Machine-learning estimates (not calculations)

Formula	Space group	Method	Result
Zn5MgO6	Cmcm	ML-r²SCAN	strongest infrared line's intensity 1840 km/mol
tetragonal Ba2ZnN2(001) with a trigonal Ge2As2Te5(0001) overlayer	-	ML-r²SCAN+rVV10 with HSE06 band edges	conduction offset (film less substrate) -0.86 eV